1. Sr2Ga2SiO6(OH)2 in I212121: ML-HSE06 high-frequency dielectric constant ε∞ 2.78
2. In2Ba3O5Te in P4/mmm: ML-HSE06 high-frequency dielectric constant ε∞ 4.86
3. Al5La3SiO14 in P3: ML-r²SCAN high-frequency dielectric constant ε∞ 3.37
4. Ca2LuSc3Sb4O18 in P21/m: ML-r²SCAN high-frequency dielectric constant ε∞ 4.04
5. yttrium orthoniobate in P2_1/c: ML-HSE06 high-frequency dielectric constant ε∞ 4.62
6. MoMgCa2O6 in I4/m: ML-r²SCAN r2SCAN electronic dielectric constant 4.50
7. LiPO2 in R3m: ML-HSE06 high-frequency dielectric constant ε∞ 2.79
8. SrSb2O4 in Pnma: ML-r2SCAN0 high-frequency dielectric constant ε∞ 3.72
9. Cr3CaO4 in Pm-3n: ML-r2SCAN+U high-frequency dielectric constant ε∞ 6.02
10. Sn2NiCo3MgO11 in Pm: ML-r2SCAN+U and HSE06 high-frequency dielectric constant ε∞ 5.83
11. Ge3AmO6 in C2/m: ML-HSE06 high-frequency dielectric constant ε∞ 3.78
12. InZn2AsSe2 in Imm2: ML-r²SCAN r2SCAN electronic dielectric constant 8.0
13. Ti5La4Ca2O18 in R-3m: ML-r²SCAN high-frequency dielectric constant ε∞ 5.55
14. ordered Al0.75In0.25Sn0.5Ge0.5O3 in P31m: ML-HSE06, on the structure from r2SCAN0 optical dielectric constant ε∞ calculated with HSE06 3.40
15. AlGaBaSiAs4 in P-42_1m: ML-r2SCANh high-frequency dielectric constant ε∞ 9.5
16. Cu2B2Fr3N in Pmn2_1: ML-HSEsol high-frequency dielectric constant ε∞ 4.94
17. Be2PoTe in P-4m2: ML-r²SCAN r2SCAN electronic dielectric constant 7.69
18. V2SrTeO8 in C2/m: ML-HSE06 high-frequency dielectric constant ε∞ 4.03
19. V2Bi24O41 in P222: ML-HSE06 high-frequency dielectric constant ε∞ 5.36
20. Pd3TiCs8F24 in R-3m: ML-HSE06 high-frequency dielectric constant ε∞ 2.31
21. Ta3AlN6 in R3: ML-r2SCAN and HSE06 high-frequency dielectric constant ε∞ 9.2
22. SnZrSiO6 in Pmna: ML-r²SCAN high-frequency dielectric constant ε∞ 4.01
23. ordered BaCaSi0.25Sn0.75O4 in P2_1/m: ML-HSE06 high-frequency dielectric constant ε∞ 3.51
24. Al3In3Ge2Te3S12 in P-3m1: ML-r2SCAN and r2SCAN+rVV10 high-frequency dielectric constant ε∞ 6.93
25. In2GeS2 in P-3m1: ML-r²SCAN high-frequency dielectric constant ε∞ 8.3
26. Zn2BiAgF8 in I422: ML-r2SCAN and HSE06 high-frequency dielectric constant ε∞ 2.66
27. Lu6Hf2ZrO15 in R-3m: ML-r²SCAN r2SCAN electronic dielectric constant 4.18
28. BiPd2Sc2Sb in Pm: ML-HSE06 high-frequency dielectric constant ε∞ 16.9
29. MnBaGe2S6 in C2/c: ML-HSEsol high-frequency dielectric constant ε∞ 5.51
30. NH8In8PBr10 in P1: ML-r²SCAN r2SCAN electronic dielectric constant 5.62
31. InKSe2 in I4/mcm: ML-r²SCAN r2SCAN electronic dielectric constant 5.28
32. Co3TlS5 in C2/m: ML-r²SCAN high-frequency dielectric constant ε∞ 17.0